According to ML-r2SCAN, Zn3Mg5Se16 (P-1) (remark: without LO-TO splitting) has a top zone-centre optical mode of 297 cm^-1. At the ML-HSE06 level, Ti3ThO8 (P2/c) (remark: without LO-TO splitting) shows a top zone-centre optical mode of 831 cm^-1. At the ML-r2SCAN+rVV10 level, K6Cd5Hg2Te8S2 (Imm2) (remark: without LO-TO splitting) shows a top zone-centre optical mode of 286 cm^-1. At the ML-PBE0 level, Nd2BeO4 (Pna21) (remark: without LO-TO splitting) shows a top zone-centre optical mode of 877 cm^-1. According to ML-r2SCAN+U+rVV10, MoW2O7 (P1) (remark: without LO-TO splitting) has a top zone-centre optical mode of 865 cm^-1. According to ML-r2SCAN+U, Bi2Hf3Sr3O13 (C2) (remark: without LO-TO splitting) has a top zone-centre optical mode of 739 cm^-1. According to ML-r2SCAN, Ga2Mg2CaN4 (Pm) (remark: without LO-TO splitting) has a top zone-centre optical mode of 704 cm^-1. According to ML-r2SCAN, Ge2SiO6 (P-421m) (remark: without LO-TO splitting) has a top zone-centre optical mode of 922 cm^-1. According to ML-r2SCAN+U, Ti2MnGeO6 (R3) (remark: without LO-TO splitting) has a top zone-centre optical mode of 675 cm^-1. According to ML-r2SCAN+U, CrPbMg6O8 (P4/mmm) (remark: without LO-TO splitting) has a top zone-centre optical mode of 632 cm^-1. At the ML-r2SCAN level, Sr2(Cl2)F2 (C2/m) (remark: without LO-TO splitting) shows a top zone-centre optical mode of 306 cm^-1. According to ML-r2SCAN, SrBa2TeS6 (Fmm2) (remark: without LO-TO splitting) has a top zone-centre optical mode of 398 cm^-1. At the ML-r2SCAN level, Zn11Mg3O14 (P3) (remark: without LO-TO splitting) shows a top zone-centre optical mode of 599 cm^-1. According to ML-r2SCAN+U, PdMnO4 (P21212) (remark: without LO-TO splitting) has a top zone-centre optical mode of 718 cm^-1. At the ML-r2SCAN level, Ga12CaO19 (P-1) (remark: without LO-TO splitting) shows a top zone-centre optical mode of 786 cm^-1. At the ML-r2SCAN level, RbSb2O8P (C2/c) (remark: without LO-TO splitting) shows a top zone-centre optical mode of 1111 cm^-1. At the ML-r2SCAN+rVV10 level, Ag2Ge2TeSe2 (R-3m) (remark: without LO-TO splitting) shows a top zone-centre optical mode of 187 cm^-1. According to ML-r2SCAN+rVV10, HfN2S6 (Fdd2) (remark: without LO-TO splitting) has a top zone-centre optical mode of 1108 cm^-1. At the ML-r2SCAN+rVV10 level, Cd3Bi2Te6 (R-3m) (remark: without LO-TO splitting) shows a top zone-centre optical mode of 149 cm^-1. According to ML-r2SCAN, Ca3CdS4 (P-43m) (remark: without LO-TO splitting) has a top zone-centre optical mode of 293 cm^-1. At the ML-r2SCAN+U level, MnIrF6 (R-3) (remark: without LO-TO splitting) shows a top zone-centre optical mode of 590 cm^-1. According to ML-PBEsol+U, Sr2ZnB2O6 (C2/m) (remark: without LO-TO splitting) has a top zone-centre optical mode of 1242 cm^-1. At the ML-r2SCAN+U level, BCrF6 (P-31c) (remark: without LO-TO splitting) shows a top zone-centre optical mode of 1055 cm^-1. At the ML-r2SCAN level, CuAgCa2F8 (P-1) (remark: without LO-TO splitting) shows a top zone-centre optical mode of 497 cm^-1.